Formula & Symmetry & System & Functional & Result \\
\hline
(230) MgTe$_4$Zn$_3$ surface & Pmn2$_1$ & - & an ML model of the study of adsorption in HSE06 (starting from r²SCAN+rVV10's structures) & adsorption energy of S by HSE06 0.54 eV \\
Pa6GaSi & Fm-3m & (110) surface & ML-RPBE & adsorption energy of C by RPBE 0.81 eV \\
(001) GaMg$_{18}$Ni$_8$Sb$_8$Se$_{12}$Zn surface & Pm & - & ML-RPBE & adsorption energy of Cl by RPBE -1.18 eV \\
(10-14) C$_2$HfZr surface & R-3m & - & ML-RPBE & adsorption energy of CO by RPBE -1.10 eV \\
(100) BeCd$_3$S$_4$ surface & P-43m & - & ML-RPBE & adsorption energy of N by RPBE 2.17 eV \\
(010) BaIrMg$_2$ surface & Cmcm & - & ML-r2SCAN & adsorption energy of O by r2SCAN -1.74 eV \\
(0001) Ga$_{12}$Hf surface & P6$_3$/m & - & ML-RPBE & adsorption energy of N by RPBE 0.07 eV \\
(111) Ir$_7$Nb surface & Fm-3m & - & ML-r2SCAN & adsorption energy of H by r2SCAN -0.73 eV \\
(101) Mg$_2$Ta$_2$Zn surface & Immm & - & ML-RPBE & adsorption energy of C by RPBE 1.34 eV \\
(102) Ge$_4$Hf$_3$Sc$_2$ surface & Pnma & - & ML-RPBE & adsorption energy of O by RPBE -3.00 eV \\
CuAg5Hg4 & P-1 & (02-1) surface & an ML model of the study of adsorption in HSE06 (starting from r²SCAN's structures) & adsorption energy of CO by HSE06 -0.31 eV \\
(100) O$_8$SbTm$_2$V surface & I-4m2 & - & ML-r2SCAN & adsorption energy of S by r2SCAN 1.09 eV \\